Estimates, from a fitted model

# ML-estimated mean atomic volume [Å³]; ML-estimated heat of formation [eV/atom]
SrUIO₆H, 15.5 -2.32
PaTlF₆, 17.0 -3.41
Eu₀.₉₅Th₀.₀₅AuSb, 27 -0.93
UNi3, 14.0 -0.29
Li₁₂UAs₄C₃O₉, 13.4 -1.67
UMo₂C₂ [P4/m], 13.1 -0.31
NpTl₃Cu₄O₆, 15.9 -1.26
Rb2NaPu4Cu2H5O14, 13.1 -2.24